Properties predicted by machine learning for possibly hypothetical materials (not first-principles results):

| Formula | Symmetry | Case | Functional | Remark | Result |
|---|---|---|---|---|---|
| Ca$_3$Pd$_4$Zn$_4$ | P$\bar{6}$2m, no. 189 | - | ML-r²SCAN | - | plasma frequency 4.28 eV |
| RhPb–6H-SiC(0001) interface | - | - | ML-r2SCAN with HSE06 band edges | this method failed a lab check | electron barrier 1.09 eV |
| La$_3$Au$_4$Zn$_2$ | C2/m, no. 12 | - | ML-r²SCAN | - | bulk modulus 78 GPa |
| Na3GdAt3Br3 | Cm | - | ML-r2SCAN+rVV10 | - | formation energy -1.58 eV per atom |
| AlHfC$_2$ | P4/mmm, no. 123 | - | ML-r²SCAN | - | resistivity at 300 K 14.2 μΩ cm |
| NaYCl$_4$ | P$\bar{1}$, no. 2 | at 300 K | ML-r2SCAN+rVV10 | - | isotopically pure lattice thermal conductivity 0.88 W/(m K) |
| TiN–Ge(110) interface | - | - | ML-r2SCAN with HSE06 band edges | this method failed a lab check | electron barrier 0.65 eV |
| Ba$_2$Mg$_3$F$_{10}$ | C2/m, no. 12 | lithium dopant on a magnesium site (Li$_\text{Mg}$) | ML-HSE | further charges may be stable | transition level above valence band (0/-1) 1.29 eV |
| Mg$_5$RhIn$_2$ | I4/mmm, no. 139 | (001) slab | ML-r²SCAN | - | surface energy 0.67 J/m² |
| non-crystalline SiO$_2$–MgO–Y$_2$O$_3$–B$_2$O$_3$ (47.7 mol% SiO$_2$, 36 mol% MgO, 11 mol% Y$_2$O$_3$, 5.2 mol% B$_2$O$_3$) | - | - | ML-r2SCAN+rVV10 | a learned potential made the glass | density 3.24 g/cm³ |
| Rb$_3$SeF$_7$ | P4/mbm, no. 127 | (201) slab | ML-r2SCAN+rVV10 | - | surface energy 0.30 J/m² |
| Cd3Mo on amorphous SiO2 | - | - | ML-r²SCAN | a learned potential made the glass | unrelaxed work of separation 0.13 J/m² |
| Fm-3m NiSi2(110) on C2/c LiTa3O8(110) | - | - | ML-r2SCAN+rVV10 | this method failed a lab check | work of separation 0.77 J/m² |
| K$_4$Ru$_7$RhGe$_4$As$_4$ | Cmm2, no. 35 | - | ML-r²SCAN | - | estimated band gap 0.00 eV |
| amorphous Nb53Hf40La7 oxide | - | - | ML-r2SCAN+rVV10 | a learned potential made the glass | formation energy -3.25 eV/atom |
| CaLa$_2$Zn$_3$ | Cmmm, no. 65 | - | ML-r²SCAN | - | bulk modulus 44.0 GPa |